Provenance: each value below was estimated by a machine-learned model emulating the named method, and none was calculated or measured. Some random noise has been added.

What does surrogate DFT-HSE06 give for the E_bind (> 0 is attractive) for neutral pair from neutral constituents of a S vacancy defect next to Na replacing Zn in zinc-blende ZnS? 4.1 eV.
Modelling the N_i defect at the interface of SiGe(110) with an overlayer of antimony (arsenic type) (remark: an idealized interface) with surrogate DFT-r2SCAN, one finds that the segregation energy (minimum dopant energy over interface sites minus its energy within the semiconductor) is -0.82 eV.
The surrogate DFT-HSE06 functional places the sequential binding energy (energy with which the preformed neutral cluster holds one further neutral interstitial) for Si (silicon) containing Co at an interstitial site attached to the dopant-decorated vacancy GeV at about 3.87 eV.
The surrogate DFT-r2SCAN relaxed film-substrate work of separation for silver(001) bonded to polar orthorhombic hafnia-type hafnium oxide (210) with an amount of O equivalent to 1/4 ML in between (remark: not checked against measurements) is 1.3 J m⁻².
For a system consisting of the Ga2V complex in diamond cubic Si (Fd$\bar{3}$m), the surrogate DFT-HSE06 total complex binding energy (summed formation energies of the neutral constituents minus that of the neutral cluster) is 2.97 eV.
